Estimates for ideal, clean interfaces

| formula | functional | remark | W_sep [J m-2] |
|---|---|---|---|
| Pm-3m PrHg(110) on F-43m ThNiSn(110) | ML-r2SCAN+rVV10 | this method failed a lab check: work of separation | 1.99 |
| NdTe (100) grown on CaF2 (111) | ML-r2SCAN+rVV10 | this method failed a lab check: work of separation | 0.45 |
| HfMo2 (100) grown on KMgF3 (100) | ML-r2SCAN+rVV10 | this method failed a lab check: work of separation | 1.09 |
| Fe (111) grown on RbLuSe2 (0001) | ML-r2SCAN+rVV10 | this method failed a lab check: work of separation | 0.07 |
| KGa3 (112) grown on Cu2CdSnTe4 (001) | ML-r2SCAN+rVV10 | - | 0.83 |
| Re (0001) grown on GaP (100) | ML-r2SCAN+rVV10 | this method failed a lab check: work of separation | 3.24 |
| P41212 Ti5Si4(100) on P-6m2 WC(10-10) | ML-r2SCAN+rVV10 | - | 4.27 |
| Tm2O2S (0001) grown on rhombohedral Al2O3 (0001) | ML-r2SCAN+rVV10 | - | 1.33 |
| Cmcm ZrSi2(010) on Fm-3m LiBr(110) | ML-r2SCAN+rVV10 | this method failed a lab check: work of separation | 0.72 |
| FePt (101) grown on CuInSe2 (101) | ML-r2SCAN+rVV10 | this method failed a lab check: work of separation | 1.6 |
| P42/mmc PtS(001) on Fm-3m Rb2SnCl6(100) | ML-r2SCAN+rVV10 | - | 0.28 |
| Fd-3m Pd13Te3(111) on P63/mmc ZrNi3(0001) | ML-r2SCAN+rVV10 | - | 3.62 |
| MgPd (110) grown on Co2MnSi (110) | ML-r2SCAN+rVV10 | - | 3.2 |
| Ni(001) on Sr-ended SrMoO3(001) (cubic perovskite structure) | ML-r2SCAN+rVV10 | this method has passed no lab check, and failed one on pairs that react | 1.47 |
| Cu3Sn (021) grown on Nb2GaC (0001) | ML-r2SCAN+rVV10 | - | 3.77 |
| Ti (10-11) grown on CaCN2 (01-12) | ML-r2SCAN+rVV10 | this method failed a lab check: work of separation | 1.39 |
| Cu2SnTe3 (010) grown on MgCu2 (110) | ML-r2SCAN+rVV10 | - | 1.63 |
| Fm-3m PaN(100) on F-43m GaN(110) | ML-r2SCAN+rVV10 | this method failed a lab check: work of separation | 2.22 |
| HoMg (100) grown on ZnO (10-10) | ML-r2SCAN+rVV10 | this method failed a lab check: work of separation | 3.04 |
| P63/mmc Ho(10-10) on Pm-3m YMg(110) | ML-r2SCAN+rVV10 | - | 2.01 |
| Ni(001) on NiSi2(111) (fluorite structure) | ML-r2SCAN+rVV10 | this method has passed no lab check, and failed one on pairs that react | 4.11 |
| CrB4 (100) grown on Ag (110) | ML-r2SCAN+rVV10 | - | 2.61 |
| Mo3B2 (110) grown on CaPtO3 (001) | ML-r2SCAN+rVV10 | this method failed a lab check: work of separation | 2.43 |
| AlInN2 (010) [wurtzite (10-10)] grown on Li2O (111) | ML-r2SCAN+rVV10 | - | 1.42 |
| P63/mmc CrSb(10-10) on Fm-3m ThP(100) | ML-r2SCAN+rVV10 | - | 1.05 |
| Fm-3m SrO(100) on Fd-3m Ca2Ta2O7(100) | ML-r2SCAN+rVV10 | - | 1.18 |
| Fd-3m HfMo2(111) on Pa-3 PdSb2(111) | ML-r2SCAN+rVV10 | - | 4.06 |
| Ti3SiC2 (0001) grown on MgBe2N2 (0001) | ML-r2SCAN+rVV10 | this method failed a lab check: work of separation | 3.36 |
| TbZn (100) grown on NdBO3 (101) | ML-r2SCAN+rVV10 | this method failed a lab check: work of separation | 1.81 |
| V3B4 (001) grown on Tb (0001) | ML-r2SCAN+rVV10 | - | 3.6 |
| I4/mcm W2B(211) on P6/mmm HfB2(0001) | ML-r2SCAN+rVV10 | - | 6.03 |
| Pnma Co2Si(001) on P63/mmc Ti2GaN(10-10) | ML-r2SCAN+rVV10 | - | 2.23 |